Estimates, from a fitted model

For each compound: ML-estimated tensile modulus [GPa]; ML-estimated formation enthalpy [eV atom⁻¹]
ZrTaTiNbNiC5: 377, -0.66
Li3ZrGa23 intermetallic: 88, -0.19
titanium tantalum carbide Ti0.23Ta0.77C: 520, -0.84
Pt0.84Au0.16 intermetallic: 171, 0.04
HfZrScTaNbC5: 425, -0.94
VSiCu2: 172, -0.20
Mn3.2Ni0.8N0.86: 205, -0.24
HoMo3Os9 intermetallic (I4/mmm): 343, -0.05
NaTe9H10C: 12.3, 0.01
Ba0.92Ni4Sb0.7Sn11.3: 98, -0.29
CeP2Se4: 45.7, -0.86
strontium selenide SrSe5: 31.6, -0.71
cobalt iron boride Co0.47Fe0.53B: 362, -0.36
Co1.9Ni0.1Zn11 intermetallic: 138, -0.12
C5FeHfMoTaZr: 378, -0.57
FeGe2O5: 180, -1.86
LiVCoO4: 125, -2.16
CaZn4Sn2Se3O17: 81, -1.60
Ti0.8Zr0.2C0.86N0.1: 435, -1.05
In0.9Bi0.1: 22.0, -0.06
zirconium hafnium boride Zr0.11Hf0.89B2 (P6/mmm): 543, -1.10
potassium dysprosium gold selenide K1.18Dy2Au2.82Se5 (Pnnm): 46.5, -1.20
NbC0.8613V0.0087: 425, -0.70
Nb11.1Fe1.9 intermetallic: 156, -0.02